B6Lu4O15 (C2/c) by ML-r²SCAN => longitudinal speed of sound 6.61 km s⁻¹
cesium tetrabromozincate (Cs2ZnBr4) (P21/m) by ML-r2SCAN+rVV10 => longitudinal speed of sound 2.20 km s⁻¹
Ni7PdSn8 (P-1) by ML-r²SCAN => longitudinal speed of sound 4.62 km s⁻¹
Ti22Mn3In7Rh5 (I4/mmm) by ML-r²SCAN => longitudinal speed of sound 5.49 km s⁻¹